Machine-learning estimates, not calculations

[ML-r²SCAN+rVV10] Ag(110)/WC(10-10) interface: work per unit area to separate the interface into two free surfaces = 2.24 J m⁻²
[ML-r²SCAN+rVV10] Si(111)/rhombohedral InSe(0001) interface: work per unit area to separate the interface into two free surfaces = 0.96 J m⁻²
[ML-r²SCAN+rVV10] TiB2(0001)/Ta4N5(100) interface: work per unit area to separate the interface into two free surfaces = 4.48 J m⁻²
[ML-r²SCAN+rVV10] Ni2In3(10-10)/Ta2Te3(20-1) interface: work per unit area to separate the interface into two free surfaces = 1 J m⁻²
[ML-r²SCAN+rVV10] Pnma PdGe(101) on Cmcm YGe(001): work per unit area to separate the interface into two free surfaces = 1.94 J m⁻²
[ML-r²SCAN+rVV10] Ba3P2O8(0001)/SiC2N4(111) interface: work per unit area to separate the interface into two free surfaces = 1.04 J m⁻²
[ML-r²SCAN+rVV10] Pm-3m CoAl(100) on Ibam SiS2(010) (remark: this method failed a lab check: work of separation): work per unit area to separate the interface into two free surfaces = 3.07 J m⁻²
[ML-r²SCAN+rVV10] V(110) in contact with C54-structured TiSi2(111) (remark: this method has passed no lab check, and failed one on pairs that react): reversible work per unit area to separate the interface into two free surfaces = 4.2 J m⁻²